Crystal, Space group, System, Theory, Remark, Result
ScMnBa2Se5, No. 36, -, ML-r2SCAN+rVV10, -, Poisson ratio 0.307
Sc2SrS4, No. 62, "substitutional Rh on the Sc site, in the growth limit that most favours this defect", ML-r2SCAN with HSE06 band edges, further charges may be stable, formation energy with Fermi level at valence band top (charge -1) 2.37 eV
SbDySe3, No. 160, -, ML-r2SCAN+rVV10, -, vibrational free energy (100 K) 14.4 meV/atom
Ga4Fe3Ge3, No. 229, -, ML-r2SCAN+rVV10, -, states at Fermi level 0.298 per eV per atom
FeAlBa2O6, No. 166, T = 300 K, ML-r2SCAN meta-GGA, -, frequency below which heat is carried (90%) 216 cm-1
Rh2Co4Nb3Ta3, No. 115, -, ML-r2SCAN meta-GGA, -, permittivity at 633 nm (ε2) 27.2
Rh12TaMg3, No. 132, -, ML-r2SCAN meta-GGA, -, permittivity at 633 nm (ε2) 27.2
Rb3SCl, No. 194, -, ML-r2SCAN+rVV10 shifted to the HSE06 gap, -, refractive index at 589 nm 1.79
GaNiDy(1 0 0), No. 62, -, ML-r2SCAN meta-GGA, -, tensile surface stress averaged over directions 1.34 N/m
ZnSO3, No. 11, -, "ML-HSE06, of the electrons alone, at long wavelengths", -, birefringence 0.107
SrCdAsH, P3m1, -, ML-r2SCAN with spin–orbit coupling, -, conduction spin splitting coefficient α 0.1443 eV Å
GaEuMn3As4, No. 160, -, ML-r2SCAN+rVV10, -, states at Fermi level 0.307 per eV per atom
Mg2SO6H2, No. 15, "native H interstitial, in the growth limit that most favours this defect", ML-r2SCAN with HSE06 band edges, further charges may be stable, formation energy with Fermi level at valence band top (charge +1) -2.01 eV
Ga3Zr5Ti, No. 193, -, ML-r2SCAN meta-GGA, -, predicted band gap with spin-orbit coupling 0.00 eV
Ca5Si2Ge3Te5O30, P312, neutral O vacancy, ML-HSE06 hybrid DFT, -, change of the net moment by a vacancy 0.002 μB
FeRh4GeAl2, No. 123, -, ML-r2SCAN meta-GGA, -, Young's modulus 258 GPa
Sn3MgO, No. 221, -, ML-r2SCAN meta-GGA, -, volume 22.2 Å³ per atom
Ni6Cr2MnSe9S4, No. 166, -, ML-r2SCAN meta-GGA, -, elastic constant (C11) 113 GPa
Al2ZnAg4La, No. 166, -, ML-r2SCAN meta-GGA, -, density 7.45 g/cm³
ZrFe3Ge8Zn4, No. 166, -, ML-r2SCAN meta-GGA, -, longitudinal sound speed 4.87 km/s
La2Te8Ag, P4/mmm, -, ML-r2SCAN meta-GGA, -, rms Fermi velocity 9.4 ×10⁵ m/s
IrNiRbF6, No. 74, -, ML-r2SCAN+U shifted to the HSE06 gap, -, onset of direct absorption at 1 per μm 3.71 eV
Sn3Ga3Au4, No. 156, -, ML-r2SCAN meta-GGA, -, interband ε2 (1 eV) 59
Ga2ZnTe2S2, No. 81, -, ML-r2SCAN+rVV10 and r2SCAN, -, largest longitudinal e 0.13 C/m²